These calculated values have been blurred a little, so none is exact

Calculations on the La-Y pair (LaAl–YAl) in α-alumina (R-3c, No. 167) with approximate HSE06 yield an E$_{b}$ (neutral pair from neutral constituents, > 0 is attractive) of -0.08 eV.
With approximate HSE06, we obtain for Al on Si's site next to interstitial Li in diamond cubic Si (Fd-3m) an E$_{b}$ (neutral pair from neutral constituents, > 0 is attractive) of 2.65 eV.
With approximate HSE06, we obtain for the F-Na pair (FO–NaSn) in alpha-tin monoxide (P4/nmm, No. 129) an E$_{b}$ (Fermi level at the conduction band minimum, > 0 is attractive) of 0.39 eV.
With approximate HSE06, we obtain for the Be-Li pair (BeGa–LiGa) in gallium nitride (remark: the host may rearrange around Be_Ga–Li_Ga(0)) an E$_{b}$ (neutral pair from neutral constituents, > 0 is attractive) of 1.23 eV.
Calculations on the N-Se pair (NAs–SeAs) in gallium arsenide with approximate HSE06 (remark: the host may rearrange around N_As–Se_As(-1)) yield an E$_{b}$ (($\mathrm{N_{As}}$-$\mathrm{Se_{As}}$)′ formed from $\mathrm{N_{As}}^{×}$ + $\mathrm{Se_{As}}^{•}$ + 2 e⁻, > 0 is attractive) of 0.21 eV.
With approximate HSE06, we obtain for the N-Sn pair (NGe–SnGe) in germanium a (0/−) charge transition level above the VBM of 0.54 eV.
Calculations on N on P's site next to a vacancy of P in zinc-blende GaP (F-43m) with approximate HSE06 (remark: N_P–v_P(-3) can rearrange into a lower defect; N_P–v_P can rearrange into a lower defect; v_P(-3) can rearrange into a lower defect; v_P can rearrange into a lower defect; a lower state of v_P(-3) may be missing) yield an E$_{b}$ (($\mathrm{N_{P}}$-$\mathrm{Vac_{P}}$)′′′ formed from $\mathrm{N_{P}}^{×}$ + $\mathrm{Vac_{P}}$′′′, > 0 is attractive) of 0.11 eV.
With approximate HSE06, we obtain for the vacancy-H pair ($\mathrm{Vac_{Ga}}$–$\mathrm{H_{i}}$) in beta-gallium oxide (remark: v_Ga–H_i(+2) can rearrange into a lower defect; the host may rearrange around v_Ga–H_i(+2); v_Ga–H_i can rearrange into a lower defect; v_Ga(+1) can rearrange into a lower defect; the host may rearrange around v_Ga(+1); v_Ga can rearrange into a lower defect) an E$_{b}$ (($\mathrm{Vac_{Ga}}$-$\mathrm{H_{i}}$)$^{••}$ formed from $\mathrm{Vac_{Ga}}^{•}$ + $\mathrm{H_{i}}^{•}$, > 0 is attractive) of 0.97 eV.